Surrogate-model predictions

* I4/mmm K2HgO2(110) on Fm-3m Cs2TeCl6(110): ML-predicted r²SCAN+rVV10 W_sep 0.21 J/m^2
* cubic Rb2Te (110) with a CsCl-type HoMg (110) overlayer: ML-predicted r²SCAN+rVV10 (remark: this method failed a lab check: work of separation) W_sep 0.54 J/m^2
* B2 LiTl (110) with a tetragonal Nb5Si3 (100) overlayer: ML-predicted r²SCAN+rVV10 W_sep 2.22 J/m^2
* tetragonal Sr3SiO5 (101) with a wurtzite CuI (10-10) overlayer: ML-predicted r²SCAN+rVV10 W_sep 0.75 J/m^2
* Fd-3m HfMo2(110) on Cc Cu2GeS3(010): ML-predicted r²SCAN+rVV10 (remark: this method failed a lab check: work of separation) W_sep 3.63 J/m^2
* interface between Ba (110) and diamond-type C (001): ML-predicted r²SCAN+rVV10 (remark: this method failed its lab check) W_sep 2.09 J/m^2
* orthorhombic Y4C5 (110) with a tetragonal YSi2 (103) overlayer: ML-predicted r²SCAN+rVV10 W_sep 1.66 J/m^2
* tetragonal Bi2O2Se (101) with a Cu3Au-type VIr3 (100) overlayer: ML-predicted r²SCAN+rVV10 (remark: this method failed a lab check: work of separation) W_sep 2.63 J/m^2
* tetragonal ZnGeAs2 (100) with a D03 Fe3Si (100) overlayer: ML-predicted r²SCAN+rVV10 (remark: this method failed a lab check: work of separation) W_sep 2.83 J/m^2
* cubic PbSe (111) with a B3 AlSb (110) overlayer: ML-predicted r²SCAN+rVV10 W_sep 0.36 J/m^2
* Fm-3m MgO(100) on P213 ZrOS(100): ML-predicted r²SCAN+rVV10 W_sep 1.44 J/m^2
* hexagonal TaSi2 (10-11) with a hexagonal WC (10-10) overlayer: ML-predicted r²SCAN+rVV10 W_sep 4.23 J/m^2